At the ML-r²SCAN with HSE06 band edges level, the Rh<sub>2</sub>Ge–Si(111) interface, with Ge segregated at the interface (remark: this method failed a lab check) shows a barrier height Φ<sub>Bp</sub> of 0.48 eV.
At the ML-r2SCAN level, K<sub>2</sub>SrNb<sub>2</sub>O<sub>7</sub> (space group No. 139) (300 K) shows a thermal-conductivity-weighted median phonon lifetime of 2.38 ps.